Estimates from a network trained on simulations (not calculations).

[ML-DFT-r2SCAN] Ru₄MnSi (Pnma): product of resistivity and mean free path = 18 ×10⁻¹⁶ Ω m²
[ML-DFT-r2SCAN] Ni₂GeSe₄ (C2/m): cohesive energy (E_coh) = 3.6 eV per atom
[ML-DFT-r2SCAN] RbAuO₂ (Pmmm): polaron-renormalised hole mass = 3.2 m₀
[ML-DFT-r2SCAN] Mg₂Al₃Si₂N₇ (I-42m), for T = 300 K: thermal diffusivity of the lattice = 31 mm²/s
[ML-DFT-r2SCAN] Ag₂Ni₂Al (Immm): reflectance at a wavelength of 633 nm = 59 %
[ML-r2SCAN+rVV10] Na₂ZnI₄ (Pnma): ΘD from the first moment of the phonon DOS = 183 K
[ML-r2SCAN+U] K₃Mn₂O₈ (C2/m): elastic stiffness constant C13 = 19 GPa
[ML-DFT-r2SCAN] Ca₂LaZn (Pnma): interband ε2 at 5 eV = 3.4
[ML-r2SCAN+rVV10] RbKHg2As2 (P-3m1): lattice vibrational free energy at 1000 K = -554 meV atom⁻¹
[ML-r2SCAN+U] GaCoAsO₆ (C2): elastic stiffness constant C33 = 326 GPa
[ML-DFT-r2SCAN] SrHf₃Mg₆Rh₆O₂₄ (P-42m): cohesive energy (E_coh) = 5.5 eV per atom
[ML-DFT-HSE06] ordered Hg₀.₅Zn₀.₅Se₀.₅S₀.₅(01-18) surface (R3m), from the bulk band edges: electron affinity (EA) = 5.0 eV
[ML-DFT-HSE06] Li2SnO2 (P212121): sub-bandgap reflectance = 0.12
[ML-DFT-r2SCAN] Fr2Nb4O11 (Cc): splitting between the lowest and second-lowest conduction bands = 0.0 eV
[ML-DFT-r2SCAN] MnSnRuPt4Au (Cm): percentage of solar radiation absorbed by an opaque slab = 36 %
[ML-r2SCAN+U shifted to the HSE06 gap] Na2AgCeBr6 (C2): 589 nm birefringence = 0.016
[ML-DFT-r2SCAN] LaIrCu (Pmma): volume-normalized absorption cross section of a small nanosphere in water (700–1350 nm) = 4.2 μm²/μm³
[ML-r2SCAN + spin-orbit coupling] K2TiSe4 (Pbca): valence-band spin splitting = 0.0 meV
[ML-DFT-r2SCAN] TeRh₂Se₂O₉ (C2/c): cohesive energy (E_coh) = 4.0 eV per atom
[ML-r2SCAN+U shifted to the HSE06 gap] Sr₃Sn₂VI₉ (C2/m): direct absorption coefficient at 589 nm = 0 per μm
[ML-r2SCAN shifted to the HSE06 gap] PbZrS₃ (Pnma): refractive index n in the crystallographic c direction at λ = 589 nm = 3.2
[ML-r2SCAN with HSE06 band edges] Li₂W₂O₇ (P-1), Br_{O}, in the growth environment that most promotes this defect (remark: further charges may be stable): ΔEf(q = 0) with the Fermi energy at the VBM = 1.9 eV
[ML-DFT-r2SCAN] HfFe₃ (P6₃/mmc): elastic stiffness constant C11 = 271 GPa
[ML-DFT-r2SCAN] ordered NiSe₀.₈Te₀.₂ (Immm), neutral Vac_{Se}, selenium-rich environment: change in net magnetisation = 0.0 μB